# Values estimated by a neural network for real and hypothetical materials

Hf<sub>5</sub>Si<sub>3</sub>/Cd<sub>2</sub>SeTe (001) metal-semiconductor junction
functional: ML-r²SCAN with HSE06 band edges
remark: this method failed a lab check
electron barrier: -0.05 eV

TiRe/GaN (10-10) metal-semiconductor junction
functional: ML-r²SCAN with HSE06 band edges
remark: this method failed a lab check
electron barrier: 0.65 eV

NbCr<sub>2</sub>/GaP (100) metal-semiconductor junction
functional: ML-r²SCAN with HSE06 band edges
remark: this method failed a lab check
electron barrier: 1.10 eV

TiB<sub>2</sub>/SiGe (100) metal-semiconductor junction
functional: ML-r²SCAN with HSE06 band edges
remark: this method failed a lab check
electron barrier: 0.62 eV

Nb<sub>3</sub>In/GaSb (110) metal-semiconductor junction
functional: ML-r²SCAN with HSE06 band edges
remark: this method failed a lab check
electron barrier: 0.32 eV

ZrW2 on 3C-SiC(110)
functional: ML-r²SCAN with HSE06 band edges
remark: this method failed a lab check
electron barrier: 0.49 eV

ScAu/GaAs (100) metal-semiconductor junction
functional: ML-r²SCAN with HSE06 band edges
remark: this method failed a lab check
electron barrier: 0.32 eV

WN on 4H-SiC(000-1)
functional: ML-r²SCAN with HSE06 band edges
remark: this method failed a lab check
electron barrier: 1.29 eV

TaRu/F-terminated diamond (111) metal-semiconductor junction
functional: ML-r²SCAN with HSE06 band edges
remark: this method failed a lab check
electron barrier: 0.64 eV

TiPt<sub>3</sub>/BeTe (001) metal-semiconductor junction
functional: ML-r²SCAN with HSE06 band edges
remark: this method failed a lab check
electron barrier: 2.07 eV

HfZn<sub>2</sub>/α-Ga<sub>2</sub>O<sub>3</sub> (0001) metal-semiconductor junction
functional: ML-r²SCAN with HSE06 band edges
remark: this method failed a lab check
electron barrier: 0.13 eV

Sr<sub>5</sub>Ge<sub>3</sub>/AlN (000-1) metal-semiconductor junction
functional: ML-r²SCAN with HSE06 band edges
remark: this method failed a lab check
electron barrier: 3.39 eV

W/AlN (10-10) metal-semiconductor junction
functional: ML-r²SCAN with HSE06 band edges
remark: this method failed a lab check
electron barrier: 2.67 eV

ErPt<sub>2</sub>/InGaAs<sub>2</sub> (001) metal-semiconductor junction
functional: ML-r²SCAN with HSE06 band edges
remark: this method failed a lab check; 4f levels left out
electron barrier: -0.24 eV

ErBi on GaN(10-10)
functional: ML-r²SCAN with HSE06 band edges
remark: this method failed a lab check; 4f levels left out
electron barrier: 0.69 eV

BaSi6 on InGaP2(001)
functional: ML-r²SCAN with HSE06 band edges
remark: this method failed a lab check
electron barrier: 0.77 eV